Learned estimates of DFT results for materials that may not exist (not first-principles results)

ML-r²SCAN run on Sr3AgBiO6 [R-3c] finished: distance to the next valence band = 0.000 eV
ML-r2SCAN+rVV10 run on C6H7N5O4Si [P-1] finished: distance to the next valence band = 0.024 eV
ML-r2SCAN+rVV10 run on K5Te3 [I4/m] finished: distance to the next valence band = 0.004 eV
ML-r²SCAN run on rhombohedral lanthanum titanium tin oxide (La4Ti2SnO12) [#148] finished: distance to the next valence band = 0.006 eV
ML-r2SCAN+rVV10 run on YAsSe4 [P-1] finished: distance to the next valence band = 0.111 eV
ML-r2SCAN+rVV10 run on Bi2TeSCl2 [P3m1] finished: distance to the next valence band = 0.316 eV
ML-r2SCAN+rVV10 run on orthorhombic gadolinium niobium bromide (GdNbBr8) [#63] finished: distance to the next valence band = 0.031 eV
ML-r²SCAN run on La6Cu6Te3SeS2O6 [P4mm] finished: distance to the next valence band = 0.000 eV
ML-r²SCAN run on monoclinic indium calcium fluoride (InCaF4) [#15] finished: distance to the next valence band = 0.671 eV
ML-r2SCAN+rVV10 run on orthorhombic barium cerium cadmium oxide (Ba2CeCdO5) [#36] finished: distance to the next valence band = 0.007 eV
ML-r²SCAN run on CaSbO2Br [P21/m] finished: distance to the next valence band = 0.748 eV
ML-r2SCAN+rVV10 run on trigonal Tl2Se2BrCl [#156] finished: distance to the next valence band = 0.108 eV
ML-r²SCAN run on rhombohedral potassium calcium tin fluoride (K4Ca3Sn3F14) [#166] finished: distance to the next valence band = 0.199 eV
ML-r2SCAN+rVV10 run on rhombohedral K2ClBr [#166] finished: distance to the next valence band = 0.001 eV
ML-r2SCAN+rVV10 run on Fe2InGaTe4 [I-4] finished: distance to the next valence band = 0.146 eV
ML-r²SCAN run on tetragonal silver strontium indium sulfide (AgSr2InS4) [#121] finished: distance to the next valence band = 0.397 eV